Properties predicted by machine learning for possibly hypothetical materials (not simulated directly)

With ML-r2SCAN with spin–orbit coupling, we obtain for monoclinic ordered Bi<sub>2</sub>Se<sub>0.5</sub>S<sub>2.5</sub> [C2/m] a r2SCAN gap with SOC of 0.15 eV.

With ML-r2SCAN, against HSE06's band edges, we obtain for a zinc interstitial defect in trigonal ScAl<sub>3</sub>SiC<sub>4</sub> [P3m1] a trap depth of the deepest defect level, relative to the nearest band edge of 0.312 eV.

With ML-r2SCAN, we obtain for monoclinic Na<sub>6</sub>GaSe<sub>2</sub>IO<sub>12</sub> [Pm] an average volume per atom of 13.9 Å³/atom.

Calculations on triclinic barium molybdate [P1] with ML-r2SCAN with spin–orbit coupling yield a CB spin-splitting coefficient α of 0.0734 eV Å.

With ML-r2SCAN+rVV10, we obtain for triclinic Si<sub>8</sub>H<sub>10</sub>N<sub>2</sub>O<sub>4</sub> [P-1] a m<sub>dh</sub>* of 3.86 mₑ.

With ML-r2SCAN, we obtain for BaCaAl3Ga3Rh4 [Cmcm] an imaginary dielectric function ε<sub>2</sub> (interband only) at 5 eV of 6.00.

With ML-r2SCAN, we obtain for orthorhombic ordered Rb<sub>0.5</sub>Li<sub>1.5</sub>O (010) [Ibam] (from the bulk band edges) a conduction band minimum below the vacuum level of -1.40 eV.

Calculations on orthorhombic BaHf<sub>2</sub>B<sub>2</sub>O<sub>8</sub> [Pnma] with ML-r2SCAN yield a mean acoustic wave velocity of 3.45 km/s.